A fitted model's guesses for real and hypothetical materials (not first-principles results)

At the ML-r2SCAN+U+rVV10 level, trigonal CsCaUBr6 (10-10) [P-31c] shows an ionization potential (IP) of 4.66 eV. At the ML-r2SCAN meta-GGA level, monoclinic BaCaSiO4 (001) [P2_1/m] shows an ionization potential (IP) of 4.01 eV. At the ML-r2SCAN meta-GGA level, the (110) surface of Sr6Al2Si4O17 [C2/c] shows an ionization potential (IP) of 5.60 eV. According to ML-r2SCAN+U, monoclinic LiNbP2O7 (001) [C2] has an ionization potential (IP) of 4.81 eV. According to ML-r2SCAN+rVV10, monoclinic KSrCuH4 (101) [P2_1/m] has an ionization potential (IP) of 3.38 eV. At the ML-r2SCAN meta-GGA level, the (101) surface of NdTaO4 [P4/nbm] (remark: 4f levels left out) shows an ionization potential (IP) of 6.22 eV. At the ML-r2SCAN meta-GGA level, rhombohedral Na5IBr4 (0001) [R-3m] shows an ionization potential (IP) of 6.52 eV. At the ML-r2SCAN+rVV10 level, tetragonal CdIn2GeP4 (001) [I-4] shows an ionization potential (IP) of 5.25 eV.